Surrogate-model predictions

When an I_O substitution next to a Si vacancy in zircon-type HfSiO4 is calculated with ML-predicted HSE06, the binding energy of the 0 complex is 5.35 eV. When a single Ga atom replacing Sn in the first coordination shell of the Zr_Sn substitutional defect in rutile SnO2 [P42/mnm] is calculated with ML-HSE06 (remark: shallow levels aren't counted), the location of ε(0/-1) above the valence band edge is 0.86 eV. We ran ML-HSE06 on a nearest-neighbor pair of interstitial Cu and substitutional W on the Zr sublattice in m-ZrO2 (remark: shallow levels aren't counted) and found that its +4/+3 level, VBM-referenced is 1.79 eV. We ran estimated HSE06 on Ag occupying one Si site and the F interstitial on neighbouring sites in diamond cubic Si and found that its pair binding energy for a Fermi level at the conduction band's bottom is 0.71 eV.